Machine-learning estimates (not first-principles results).

trigonal silicon carbide (SiC) (space group P3m1), B substitutional on C (BC); ML-HSE (remark: further charges may be stable); transition level above valence band (+1/0) 0.15 eV
amorphous Al55Y45 oxide; ML-r2SCAN with HSE06's shift (remark: a learned potential made the glass; this method failed a lab check); estimated Tauc gap 5.69 eV
orthorhombic KTlSiO3 (space group Ibca); ML-r²SCAN; electronic permittivity by r2SCAN 3.32
orthorhombic WHf2 (space group Cmcm); ML-r²SCAN; estimated band gap 0.00 eV
Mn4Sn3 (space group Pnma); ML-r²SCAN; shear modulus 42.1 GPa
Ag2MgO4 (space group Fd-3m), (100) surface, from the bulk band edges; ML-r²SCAN; ionization energy 6.32 eV
triclinic K2PbOTe (space group P-1), N substitutional on O (NO); ML-r2SCAN with HSE06 band edges (remark: further charges may be stable); transition level above valence band (+1/0) 0.38 eV
monoclinic La2MoPdO6 (space group P21/c); ML-r2SCAN+U, averaged at 300 K; mean hole mass 2.69 mₑ
a-Ga0.23Ge0.42Si0.2S0.15; ML-r2SCAN+D3 (remark: a learned potential made the glass); formation energy -0.25 eV/atom
tetragonal NaSr2NdTi4O12 (space group P-42m), migration of the Na vacancy, ion charge: 2, path: the easiest; ML-HSE06 on a learned potential's paths; migration barrier 2.72 eV
Sr3InBi3 (space group Pnma); ML-HSE; estimated band gap 0.38 eV
Cu2MgGeO4 (space group Pnma), (101) surface; ML-r²SCAN; surface energy 0.80 J/m²